Al₂SeS₂ in I4₁md, (1 1 0) facet; ML-r2SCAN; ionization energy 6.08 eV